Approximate values: calculated results with some random noise added.

As for a substitutional Sc impurity (Al or Ga site) at the Al0.25Ga0.75As/GaAs(001) interface (1.56×10¹⁴ cm⁻²), the segregation energy (from the interior of Al0.25Ga0.75As) with approximate hybrid DFT (HSE06) comes out at 0.00 eV.
For substitutional P on Ge or Si sites at the Si0.5Ge0.5/Si(110) interface (1.19×10¹⁴ cm⁻²) (remark: the alloy is an ordered stand-in), the approximate hybrid DFT (HSE06) segregation energy (from the interior of Si) is 0.02 eV.
In the approximate DFT (r2SCAN) description of substitutional Al on Ge or Si sites at the Si0.75Ge0.25/Si(110) interface (1.19×10¹⁴ cm⁻²) (remark: the alloy is an ordered stand-in), the segregation energy (from the interior of Si) is -0.21 eV.
For reference, the approximate hybrid DFT (HSE06) segregation energy (from the interior of Si0.5Ge0.5) for the Si0.5Ge0.5/Si(110) heterojunction with Br incorporated interstitially at the interface (1.19×10¹⁴ cm⁻²) (remark: another sort of site lies lower; the alloy is an ordered stand-in) is about 0.04 eV.
For B in place of Al or In at the interface of In0.5Al0.5As on InP(001) (0.72×10¹⁴ per cm²), approximate DFT (r2SCAN) gives the segregation energy (from the interior of In0.5Al0.5As) as -0.4 eV.
The approximate DFT (r2SCAN) value of the segregation energy (from the interior of GaAs) for the GaAs/Ge(001) heterojunction with Li incorporated interstitially at the interface (1.55×10¹⁴ cm⁻²) is -0.2 eV.
For the segregation energy (from the interior of Si) of the GaP/Si(001) heterojunction with N replacing an interfacial Si atom (1.69×10¹⁴ cm⁻²) (remark: another sort of site lies lower), approximate DFT (r2SCAN) yields about -0.55 eV.
The short answer is that the approximate hybrid DFT (HSE06) segregation energy (from the interior of In0.5Al0.5As) for Ge replacing Al, Ga or In at the interface of In0.5Al0.5As grown on (001) In0.5Ga0.5As (1.44×10¹⁴ cm⁻²) is -0.09 eV.
The approximate hybrid DFT (HSE06) prediction for the segregation energy (from the interior of Si0.75Ge0.25) of Mg in place of Ge or Si at the interface of Si on Si0.75Ge0.25(001) (1.66×10¹⁴ per cm²) (remark: the alloy is an ordered stand-in) is -0.09 eV.
Property: segregation energy (from the interior of In0.5Al0.5P); system: As substituting for P at the In0.5Al0.5P/In0.5Ga0.5P(001) heterointerface (1.55×10¹⁴ cm⁻²); approximate hybrid DFT (HSE06) value: about -0.02 eV.
Here the segregation energy (from the interior of In0.5Ga0.5As) for S in place of As or P at the interface of In0.5Ga0.5As on InP(001) (1.43×10¹⁴ per cm²) is given by approximate DFT (r2SCAN) as 0.00 eV.
